Ag2MnSi2O6 (Pm, #6)
functional: ML-r²SCAN+U
me*: 0.51 m_0

MnV2O6 (P-1)
functional: ML-r²SCAN+U
me*: 4.4 m_0

Y3Au3Sb4 (I-43d, #220)
functional: ML-r²SCAN
me*: 0.277 m_0

Nb2ZnCu3P4O18F2 (R3m, #160)
functional: ML-r²SCAN
me*: 9.5 m_0

CrGeO3(OH) (Pmc2_1, #26)
functional: ML-r²SCAN+U
me*: 1.13 m_0

Ba3Ti2S7 (I4/mmm, #139)
functional: ML-r²SCAN+rVV10
me*: 0.28 m_0

Ba2HfSe4 (P4_2/ncm, #138)
functional: ML-r²SCAN
me*: 0.31 m_0

AcCuTe2 (C2, #5)
functional: ML-r²SCAN
me*: 0.42 m_0

Sr2ErScW2N14 (P63/mmc)
functional: ML-r²SCAN
me*: 1.62 m_0

struvite-type TlMgAsO4·6H2O
functional: ML-r²SCAN+rVV10
me*: 1.22 m_0

Li4V2Bi12O25 (P4/mmm)
functional: ML-r²SCAN
me*: 0.77 m_0

Tl2W3MoO12 (C2/m)
functional: ML-r²SCAN+U
me*: 1.00 m_0

CuC2AsH2Br (P-1, #2)
functional: ML-r²SCAN+rVV10
me*: 1.40 m_0

Bi2ZnCrO6 (Cm, #8)
functional: ML-r²SCAN+U
me*: 3.2 m_0

C7H13O8N (P1, #1)
functional: ML-r²SCAN+rVV10
me*: 7.7 m_0

NaRaPO4 (P3m1, #156)
functional: ML-r²SCAN
me*: 0.44 m_0

CdAuO2 (P-1, #2)
functional: ML-r²SCAN
me*: 0.58 m_0

C6H2Cl3NO2 (P-1)
functional: ML-r²SCAN+rVV10
me*: 5.8 m_0

Cs4BaMn3Br6Cl10 (P-1, #2)
functional: ML-r²SCAN+U+rVV10
me*: 4.8 m_0

CuH10V4O16 (P-1)
functional: ML-r²SCAN+rVV10
me*: 17.1 m_0

Sr8AuBi5 (I-4, #82)
functional: ML-r²SCAN+rVV10
me*: 2.24 m_0

LiKUTe3 (Cmcm, #63)
functional: ML-r²SCAN+rVV10
me*: 5.4 m_0

C8H7BrO (P2_12_12_1, #19)
functional: ML-r²SCAN+rVV10
me*: 5.4 m_0

Fe4Mo6SeS19 (P-1, #2)
functional: ML-r²SCAN+rVV10
me*: 4.5 m_0